## junction between AlGaAs (Al content 12.5%) and GaAsP (P content 81.25%) (substrate: AlP(110))
ML-HSE06+SOC results
remark: this method failed a lab check
hole barrier from the first layer into the second: 0.55 eV

## In0.5625Ga0.4375As0.125P0.875/Al0.1875Ga0.8125As on GaAs(001)
ML-HSE06+SOC results
remark: this method failed a lab check
hole barrier from the first layer into the second: -0.24 eV

## junction between GaAsSb (Sb content 56.25%) and InAlAs (In content 25%) (substrate: InP(001))
ML-HSE06+SOC results
remark: this method failed a lab check
hole barrier from the first layer into the second: 0.79 eV

## junction between InPSb (Sb content 37.5%) and In0.75Ga0.25As0.75Sb0.25 (substrate: GaSb(110))
ML-HSE06+SOC results
remark: this method failed a lab check
hole barrier from the first layer into the second: -0.05 eV

## junction between AlGaAs (Al content 31.25%) and SiGe (Ge content 75%) (substrate: Ge(110))
ML-HSE06+SOC results
remark: this method failed a lab check
hole barrier from the first layer into the second: -0.61 eV

## junction between In0.5625Al0.1875Ga0.25As and In0.625Al0.1875Ga0.1875As (substrate: InP(001))
ML-HSE06+SOC results
remark: this method failed a lab check
hole barrier from the first layer into the second: -0.02 eV

## junction between InAlAs (In content 62.5%) and In0.625Al0.375As0.8125P0.1875 (substrate: InP(001))
ML-HSE06+SOC results
remark: this method failed a lab check
hole barrier from the first layer into the second: 0.09 eV

## In0.125Al0.875As/Al0.125Ga0.875As0.5P0.5 on GaAs(110)
ML-HSE06+SOC results
remark: this method failed a lab check
hole barrier from the first layer into the second: -0.18 eV